Rough figures, taken from calculations and perturbed at random

Q: What does approximate HSE06 hybrid DFT give for a complex of a missing oxygen atom and interstitial hydrogen in polar orthorhombic HfO2 [#29] (remark: the atom fills the vacancy)?
A: The (+1/+3) level relative to the valence band maximum is 2.25 eV.

Q: What does approximate HSE06 hybrid DFT give for a complex of a silicon-on-hafnium antisite and a silicon-on-hafnium antisite in HfSiO4 [#141] (remark: Si_Hf–Si_Hf(+4) may not be converged)?
A: The (+3/+4) level relative to the valence band maximum is 0.04 eV.

Q: What does approximate HSE06 hybrid DFT give for a substitutional oxygen dopant in C [#227]?
A: The (−2/−1) level relative to the valence band maximum is 5.14 eV.

Q: What does approximate HSE06 hybrid DFT give for Ga on Hf's site next to Si on Hf's site in HfZrO4 [Pc] (an ordered alloy) (remark: the host may rearrange around Ga_Hf–Si_Hf(+1))?
A: The (0/+1) level relative to the valence band maximum is 0.67 eV.

Task: estimate the approximate HSE06 hybrid DFT result for a complex of a missing arsenic atom and interstitial hydrogen in GaAs (remark: v_As–H_i(-2) can rearrange into a lower defect; v_As–H_i can rearrange into a lower defect).
Answer: (−2/0) level relative to the valence band maximum 1.09 eV

Task: estimate the approximate HSE06 hybrid DFT result for a complex of a monovacancy and interstitial lithium in Si (remark: the atom fills the vacancy).
Answer: acceptor ionization energy (−1/0) 1.35 eV

Task: estimate the approximate HSE06 hybrid DFT result for a complex of a nitrogen substitutional on carbon and a scandium substitutional on silicon in 4H-SiC [#186] (remark: at or just beyond a band edge in HSE06).
Answer: (0/+1) level relative to the valence band maximum 0.01 eV

Q: What does approximate HSE06 hybrid DFT give for a complex of a substitutional gallium dopant and a monovacancy in Ge?
A: The acceptor ionization energy (−1/0) is 0.4 eV.